ML-r2SCAN+rVV10 with HSE06 band edges predicts that the cubic InP(110)/fluorite CaF2(110) heterointerface has a barrier height for holes going from the film to the substrate of 5.09 eV.

ML-r2SCAN+rVV10 with HSE06 band edges predicts that the tetragonal FeF2(110)/orthorhombic Si2CN4(100) heterointerface has a barrier height for holes going from the film to the substrate of 1.61 eV.

ML-r2SCAN+rVV10 with HSE06 band edges predicts that the orthorhombic AlTaO4(010)/CaTiO3(010) [Amm2] heterointerface has a barrier height for holes going from the film to the substrate of -0.04 eV.

ML-r2SCAN+rVV10 with HSE06 band edges gives the InSe(0001) [P-6m2]/tetragonal AgInS2(101) heterointerface a barrier height for holes going from the film to the substrate of 0.34 eV.

ML-r2SCAN+rVV10 with HSE06 band edges gives the hexagonal BaAgP(0001)/orthorhombic Sr2Ge(100) heterointerface a barrier height for holes going from the film to the substrate of 0.10 eV.

ML-r2SCAN+rVV10 with HSE06 band edges gives R-3m AgScO2(01-12) on P42/mnm SnO2(100) a barrier height for holes going from the film to the substrate of 1.55 eV.

ML-r2SCAN+rVV10 with HSE06 band edges predicts that the hexagonal SrTa4O11(11-20)/cubic CdS(110) heterointerface has a barrier height for holes going from the film to the substrate of -1.54 eV.

ML-r2SCAN+rVV10 with HSE06 band edges gives the trigonal HfS2(0001)/monoclinic Nb2O5(100) heterointerface a barrier height for holes going from the film to the substrate of 1.87 eV.

ML-r2SCAN+rVV10 with HSE06 band edges predicts that the rhombohedral Sr2NBr(0001)/tetragonal CuGaS2(103) heterointerface has a barrier height for holes going from the film to the substrate of 0.09 eV.

ML-r2SCAN+rVV10 with HSE06 band edges gives the orthorhombic MoO3(100)/hexagonal AlN(11-20) heterointerface a barrier height for holes going from the film to the substrate of -1.74 eV.

ML-r2SCAN+rVV10 with HSE06 band edges gives the cubic BaS(100)/cubic GaAs(111)B heterointerface a barrier height for holes going from the film to the substrate of -1.70 eV.

ML-r2SCAN+rVV10 with HSE06 band edges gives the orthorhombic CaMnO3(010)/hexagonal MoTe2(0001) heterointerface a barrier height for holes going from the film to the substrate of -1.52 eV.